Output of a DFT surrogate for known or invented materials.

amorphous (HfO2)0.726(Al2O3)0.185(In2O3)0.089 was studied in ML-r2SCAN (remark: a learned potential made the glass), where its static relative permittivity εr equals 16.

amorphous In8As17Sb9Se66 was studied in ML-r2SCAN (remark: a learned potential made the glass), where its static relative permittivity εr equals 16.

amorphous (SnO2)0.817(ZnO)0.136(In2O3)0.047 was studied in ML-r2SCAN (remark: a learned potential made the glass), where its static relative permittivity εr equals 15.

amorphous Y67Ir27B6 oxynitride with 7% N was studied in ML-r2SCAN (remark: a learned potential made the glass), where its static relative permittivity εr equals 18.

amorphous (SiO2)0.58(ZnO)0.21(SnO2)0.21 was studied in ML-r2SCAN (remark: a learned potential made the glass), where its static relative permittivity εr equals 7.0.

Within ML-r2SCAN, amorphous La24Ta20N8H48 (mass density 2.102 g cm⁻³) (remark: a learned potential made the glass) is found to have a static relative permittivity εr of 17.

a-Sn22.2Mg16.7O61.1 was studied in ML-r2SCAN (remark: a learned potential made the glass), where its static relative permittivity εr equals 13.

amorphous Ag25Te43Se32 was studied in ML-r2SCAN (remark: a learned potential made the glass), where its static relative permittivity εr equals 32.

Within ML-r2SCAN, amorphous Ga50P37Zn13 oxide (remark: a learned potential made the glass) is found to have a static relative permittivity εr of 8.

amorphous La45Cu28Ge27 oxide was studied in ML-r2SCAN (remark: a learned potential made the glass), where its static relative permittivity εr equals 18.

amorphous (P2O5)0.25(TiO2)0.459(Al2O3)0.101(ZrO2)0.189 was studied in ML-r2SCAN (remark: a learned potential made the glass), where its static relative permittivity εr equals 11.

amorphous Ge20Sb11Te58Se11 was studied in ML-r2SCAN (remark: a learned potential made the glass), where its static relative permittivity εr equals 28.

Within ML-r2SCAN, amorphous Sn37Se32In31 oxide (remark: a learned potential made the glass) is found to have a static relative permittivity εr of 13.

amorphous Te78Ge11Si11 oxide was studied in ML-r2SCAN (remark: a learned potential made the glass), where its static relative permittivity εr equals 18.

Within ML-r2SCAN, amorphous (SnO2)0.655(Ga2O3)0.212(SiO2)0.133 (remark: a learned potential made the glass) is found to have a static relative permittivity εr of 12.

Within ML-r2SCAN, amorphous (La2O3)0.51(Ta2O5)0.36(Nb2O5)0.13 (remark: a learned potential made the glass) is found to have a static relative permittivity εr of 22.

Within ML-r2SCAN, amorphous Si32N61H7 at 2.403 g/cm³ (remark: a learned potential made the glass) is found to have a static relative permittivity εr of 5.9.

Within ML-r2SCAN, amorphous (Ta2O5)0.84(Al2O3)0.11(Nb2O5)0.05 (remark: a learned potential made the glass) is found to have a static relative permittivity εr of 17.

amorphous (SrO)0.726(Y2O3)0.274 was studied in ML-r2SCAN (remark: a learned potential made the glass), where its static relative permittivity εr equals 15.

Within ML-r2SCAN, amorphous Ti0.78Al0.14Bi0.08O1.046N0.563 (remark: a learned potential made the glass) is found to have a static relative permittivity εr of 31.

amorphous (Al2O3)0.402(B2O3)0.308(Y2O3)0.159(GeO2)0.131 was studied in ML-r2SCAN (remark: a learned potential made the glass), where its static relative permittivity εr equals 8.

Within ML-r2SCAN, amorphous (Ga2O3)0.515(GeO2)0.485 (remark: a learned potential made the glass) is found to have a static relative permittivity εr of 10.

amorphous (SnO2)0.48(GeO2)0.4(ZrO2)0.12 was studied in ML-r2SCAN (remark: a learned potential made the glass), where its static relative permittivity εr equals 13.

Within ML-r2SCAN, amorphous Sb13Te10S77 (remark: a learned potential made the glass) is found to have a static relative permittivity εr of 11.